Approximate values from a learned model for real and hypothetical materials:

- glassy Hf17.7Zr12Si2Ti1.7O66.7: ML-r²SCAN+rVV10 (remark: a learned potential made the glass) dens. 7.37 g cm⁻³
- amorphous W51Ir21Ti17Zr11: ML-r²SCAN (remark: a learned potential made the glass) dens. 14.98 g cm⁻³
- glassy Si–B–O–N (22.2 at.% Si, 19 at.% B, 30.6 at.% O and 28.2 at.% N): ML-r²SCAN+rVV10 (remark: a learned potential made the glass) dens. 2.32 g cm⁻³
- amorphous As44S38Se18: ML-r²SCAN+rVV10 (remark: a learned potential made the glass) dens. 3.62 g cm⁻³
- non-crystalline CoTaP (atomic ratio Co:Ta:P = 56:22:22): ML-r²SCAN (remark: a learned potential made the glass) dens. 10.81 g cm⁻³
- glassy La–Na–Ta–O–N (22.8 at.% La, 21.3 at.% Na, 5.5 at.% Ta, 34.3 at.% O and 16.1 at.% N): ML-r²SCAN+rVV10 (remark: a learned potential made the glass) dens. 5.49 g cm⁻³
- glassy Zr21.3Pb18.1O60.6: ML-r²SCAN+rVV10 (remark: a learned potential made the glass) dens. 6.71 g cm⁻³
- glassy B15Sc10.7Ge10.4Zn2.3O61.6: ML-r²SCAN+rVV10 (remark: a learned potential made the glass) dens. 3.44 g cm⁻³
- glassy LaTeS (atomic ratio La:Te:S = 40:29:31): ML-r²SCAN+rVV10 (remark: a learned potential made the glass) dens. 5.58 g cm⁻³
- glassy InTeSe (atomic ratio In:Te:Se = 46:10:44): ML-r²SCAN+rVV10 (remark: a learned potential made the glass) dens. 5.77 g cm⁻³
- glassy Sc26.4Si11.3O62.3: ML-r²SCAN+rVV10 (remark: a learned potential made the glass) dens. 3.38 g cm⁻³
- glassy GaGeSbTe (atomic ratio Ga:Ge:Sb:Te = 6:24:15:55): ML-r²SCAN+rVV10 (remark: a learned potential made the glass) dens. 5.60 g cm⁻³